Crystal	Symmetry	Theory	Result
CuSr2CsO4	P21/c, monoclinic	ML-DFT-r2SCAN	r2SCAN electronic dielectric constant 4.61
Ti2ZnNiO6	P42mc, tetragonal	ML-r2SCANh	ion-clamped dielectric constant 5.43
KSb2O8P	C2/c, monoclinic	ML-DFT-HSE06	ion-clamped dielectric constant 2.91
Sn3CdNa2As2S9	P3m1, trigonal	ML-DFT-HSE06	ion-clamped dielectric constant 7.61
W2SeS3	P-6m2, hexagonal	ML-DFT-HSE06	ion-clamped dielectric constant 10.6
AgLaTeO	R-3m, rhombohedral	ML-DFT-HSE06	ion-clamped dielectric constant 6.97
RuPdSrO6	P312, trigonal	ML-DFT-HSE06	ion-clamped dielectric constant 7.04
SnLi2K5Sb3	I4122, tetragonal	ML-DFT-r2SCAN	r2SCAN electronic dielectric constant 7.41
nickel stannate	R3c, rhombohedral	ML-DFT-HSE06	ion-clamped dielectric constant 4.29
Ga3NaRbKTe4Se3	P2/m, monoclinic	ML-DFT-r2SCAN	ion-clamped dielectric constant 5.86
CdBeSi2As4	I-4, tetragonal	ML-DFT-r2SCAN	r2SCAN electronic dielectric constant 10.7
Mg3Ba6Si2Ge4Se18	R3m, rhombohedral	ML-DFT-HSE06	ion-clamped dielectric constant 6.13